Estimated by a model fitted to DFT

ML-r²SCAN+rVV10 gives CaCu5-type YCo5(0001) on rhombohedral Al2O3(0001) (remark: this method failed a lab check: work of separation) a work of separation of 2.19 J/m².
ML-r²SCAN+rVV10 gives L12 NbIr3(100) on cubic LaSe(100) a work of separation of 2.81 J/m².
ML-r²SCAN+rVV10 predicts that cubic La(111) on hexagonal Ta2AlC(0001) has a work of separation of 3.38 J/m².
ML-r²SCAN+rVV10 predicts that TiSi2(010) [Cmcm] on L21 Co2FeAl(100) has a work of separation of 4.64 J/m².
ML-r²SCAN+rVV10 predicts that P42/mnm GeO2(110) on Pn-3m Cu2O(110) has a work of separation of 1.09 J/m².
ML-r²SCAN+rVV10 gives cubic Fe(110) on monoclinic ZrTe3(001) a work of separation of 1.67 J/m².
ML-r²SCAN+rVV10 gives β-Ba2TiO4(10-1) on perovskite YCrO3(100) a work of separation of 1.77 J/m².
ML-r²SCAN+rVV10 gives I41md TaP(001) on Fm-3m Co(111) a work of separation of 4.46 J/m².
ML-r²SCAN+rVV10 predicts that β-Mn-type Mo3Al2C(100) on ε-Cu15Si4(100) has a work of separation of 3.67 J/m².
ML-r²SCAN+rVV10 predicts that Al(111) on PtSi(011) (MnP structure) (remark: this method has passed no lab check, and failed one on pairs that react) has a work of separation of 2.13 J/m².
ML-r²SCAN+rVV10 predicts that hexagonal AlN(0001)A on monoclinic V2O5(001) has a work of separation of 1.3 J/m².
ML-r²SCAN+rVV10 gives hexagonal MoSe2(0001) on α-Mg3Sb2(0001) a work of separation of 0.45 J/m².
ML-r²SCAN+rVV10 gives Fm-3m CaSe(100) on P63/mmc YCuO2(11-22) a work of separation of 0.88 J/m².
ML-r²SCAN+rVV10 predicts that R-3m Ge4As2Te7(0001) on P21/c Bi2O3(10-1) has a work of separation of 0.22 J/m².
ML-r²SCAN+rVV10 predicts that SiO2(101) [P4_12_12] on orthorhombic Ca3VN3(010) has a work of separation of 2.37 J/m².
ML-r²SCAN+rVV10 gives tetragonal NbPd3(001) on Pu2C3-type Y2C3(100) a work of separation of 2.88 J/m².
ML-r²SCAN+rVV10 predicts that tetragonal NbAs(001) on trigonal SrZn2P2(0001) (remark: this method failed a lab check: work of separation) has a work of separation of 2.86 J/m².
ML-r²SCAN+rVV10 gives cubic MgAu(110) on orthorhombic W2C(010) a work of separation of 2.98 J/m².
ML-r²SCAN+rVV10 predicts that fcc Rh(110) on fcc Cu(111) has a work of separation of 3.8 J/m².
ML-r²SCAN+rVV10 gives cubic Ag2O(100) on cubic Ge(111) a work of separation of 2.26 J/m².
ML-r²SCAN+rVV10 gives Fm-3m NiSi2(111) on Fm-3m Pd(111) a work of separation of 4.13 J/m².
ML-r²SCAN+rVV10 gives cubic CoCr2O4(110) on cubic NaBr(110) a work of separation of 0.73 J/m².
ML-r²SCAN+rVV10 gives Im-3m Fe(110) on R-3m KLuS2(10-14) (remark: this method failed a lab check: work of separation) a work of separation of 1.18 J/m².
ML-r²SCAN+rVV10 gives P4/mmm Sr2Nb5O9(001) on P-6m2 WC(11-20) a work of separation of 2.04 J/m².